Learned estimates of DFT results for real and hypothetical materials (not calculations).

According to ML-HSE06 hybrid DFT, Dy replacing W (Dy(W)) in MoWS₄ in Amm2 (remark: further charges may be stable; 4f levels left out) has a (0/−) charge transition level above the VBM of 0.11 eV.